Compound & Symmetry & Theory & Result \\
\hline
Ca3EuSiWN6 & P-1 & ML-r2SCAN & m$_{h}$* 25.3 mₑ \\
orthorhombic Cs$_{2}$K$_{2}$NiPd & Pna2$_{1}$, No. 33 & ML-r2SCAN & bulk modulus K 10.4 GPa \\
monoclinic K$_{5}$Ta$_{2}$Mn$_{2}$Bi$_{8}$ & P2/m, No. 10 & ML-r2SCAN+rVV10 & E$_{form}$ -0.25 eV atom⁻¹ \\
monoclinic TlGeBr$_{2}$Cl & Cm, No. 8 & ML-r2SCAN+rVV10 & estimated bandgap 1.05 eV \\